These calculated values have been blurred a little, so none is exact

{"formula": "3C-SiC", "sg": "F-43m", "case": "Al on Si's site next to B on C's site", "xc": "approximate HSE", "(1−/0) defect level above the top of the valence band [eV]": 0.78}
{"formula": "monoclinic HfO2", "sg": "P21/c", "case": "H-N pair (H_i–N_i)", "xc": "approximate HSE", "remark": "the host may rearrange around H_i–N_i(-4); H_i–N_i(-4) may not be converged; H_i–N_i can rearrange into a lower defect; N_i(-3) can rearrange into a lower defect; the host may rearrange around N_i(-3); N_i can rearrange into a lower defect", "pair binding energy for (H_i–N_i)′′′′ from H_i′ + N_i′′′ (positive if bound) [eV]": -0.29}
{"formula": "wurtzite GaN", "case": "Mn-S pair (Mn_Ga–S_N)", "xc": "approximate HSE", "pair binding energy for Fermi energy at mid-gap (positive if bound) [eV]": 0.85}
{"formula": "2H-MoS2", "case": "Ta-vacancy pair (Ta_Mo–v_Mo)", "xc": "approximate HSE", "(1−/0) defect level above the top of the valence band [eV]": -0.46}
{"formula": "alpha-quartz O2Si", "sg": "P3221", "case": "P-vacancy pair (P_Si–v_Si)", "xc": "approximate HSE", "remark": "P_Si–v_Si(-1) has rearranged away from the named sites; the host may rearrange around P_Si–v_Si(-1); P_Si–v_Si(-3) may not be converged", "(3−/1−) defect level above the top of the valence band [eV]": 5.17}
{"formula": "HfZrO4", "sg": "Pc", "case": "C on O's site next to N on O's site, an ordered alloy", "xc": "approximate HSE", "remark": "the host may rearrange around C_O–N_O(+7); C_O–N_O(+7) may not be converged; the host may rearrange around C_O(+6); C_O(+6) may not be converged; a level of C_O–N_O may be missing", "pair binding energy for (C_O–N_O)^••••••• from C_O^•••••• + N_O^• (positive if bound) [eV]": 0.57}
{"formula": "alpha-Al2O3", "sg": "R-3c", "case": "Ca-Ti pair (Ca_Al–Ti_Al)", "xc": "approximate HSE", "(0/1+) defect level above the top of the valence band [eV]": 0.24}
{"formula": "β-Ga2O3", "case": "S-vacancy pair (S_O–v_Ga)", "xc": "approximate HSE", "remark": "S_O–v_Ga can rearrange into a lower defect; v_Ga can rearrange into a lower defect", "pair binding energy for (S_O–v_Ga)^× from S_O^× + v_Ga^× (positive if bound) [eV]": 3.9}
{"formula": "bixbyite O3Sc2", "case": "N-Si pair (N_O–Si_Sc)", "xc": "approximate HSE", "(4+/5+) defect level above the top of the valence band [eV]": 0.65}
{"formula": "monoclinic O2Zr", "case": "N-Nb pair (N_O–Nb_Zr)", "xc": "approximate HSE", "(0/3+) defect level above the top of the valence band [eV]": 1.67}
{"formula": "rutile O2Sn", "case": "Ga-Ga pair (Ga_Sn–Ga_Sn)", "xc": "approximate HSE", "pair binding energy for (Ga_Sn–Ga_Sn)′ from Ga_Sn′ + Ga_Sn^× (positive if bound) [eV]": 0.33}
{"formula": "zinc-blende CdTe", "case": "Ag-vacancy pair (Ag_Cd–v_Cd)", "xc": "approximate HSE", "remark": "Ag_Cd–v_Cd(-3) is lower with its parts further apart; Ag_Cd–v_Cd can rearrange into a lower defect", "pair binding energy for (Ag_Cd–v_Cd)′′′ from Ag_Cd′ + v_Cd′′ (positive if bound) [eV]": -0.63}